Crystal; Space group; Functional; Predicted band-gap energy [eV]
monoclinic LiAc2WO6; #4; ML-r²SCAN+U; 1.62